Surrogate-model predictions

Within ML-predicted r2SCAN+rVV10, Imm2 Cu2SnTe3(101) on R-3m NaLuS2(0001) (remark: this method failed a lab check: work of separation) is found to have an ideal work of separation (W_sep) of 0.5 J/m2. NiSi2(110) (Fm-3m)/PtCoO2(0001) (R-3m) was studied in ML-predicted r2SCAN+rVV10, where its ideal work of separation (W_sep) equals 5.6 J/m2. MoB2(10-11) (R-3m)/Cs2O(10-14) (R-3m) was studied in ML-predicted r2SCAN+rVV10 (remark: this method failed a lab check: work of separation), where its ideal work of separation (W_sep) equals 0.7 J/m2. a film of Nb(110) on SrSnO3(001) (orthorhombic perovskite structure) was studied in ML-predicted r2SCAN+rVV10 (remark: this method failed a lab check: a work of adhesion's change between two substrates), where its separation work equals 3.9 J/m2. P-3m1 AgScSe2(10-10) on I-42d CuPN2(110) was studied in ML-predicted r2SCAN+rVV10, where its ideal work of separation (W_sep) equals 1.1 J/m2. W(110) (Im-3m)/Cu3NbS4(110) (P-43m) was studied in ML-predicted r2SCAN+rVV10 (remark: this method failed a lab check: work of separation), where its ideal work of separation (W_sep) equals 2 J/m2. Within ML-predicted r2SCAN+rVV10, ZrMo2(111) (Fd-3m)/Co2FeAl(111) (Fm-3m) is found to have an ideal work of separation (W_sep) of 5 J/m2. R-3m PdCoO2(0001) on I4/mcm Mo5Si3(101) was studied in ML-predicted r2SCAN+rVV10, where its ideal work of separation (W_sep) equals 5.5 J/m2. Within ML-predicted r2SCAN+rVV10, P21 Te2O5(001) on P-3m1 CaMg2Bi2(0001) is found to have an ideal work of separation (W_sep) of 1 J/m2. Pnma Co2Si(101) on P-421m AgYTe2(101) was studied in ML-predicted r2SCAN+rVV10 (remark: this method failed a lab check: work of separation), where its ideal work of separation (W_sep) equals 2 J/m2. Fm-3m Ni(111) on Pm-3m AuZn(111) was studied in ML-predicted r2SCAN+rVV10, where its ideal work of separation (W_sep) equals 3.1 J/m2. Within ML-predicted r2SCAN+rVV10, Ba2SnO4(001) (I4/mmm)/AlInAs2(001) (P-4m2) [zincblende (100)] is found to have an ideal work of separation (W_sep) of 1 J/m2.